Predictions of a model fitted to DFT for possibly hypothetical materials (not calculations).

Formula & Method & Remark & n-SBH [eV] \\
\hline
As(0001)/1L PtTe$_{2}$ junction & ML-r2SCAN+rVV10 with HSE06 band edges & this method failed a lab check & 0.44 \\
Ag(110)/1L SnS$_{2}$ junction & ML-r2SCAN+rVV10 with HSE06 band edges & this method failed a lab check & 0.14 \\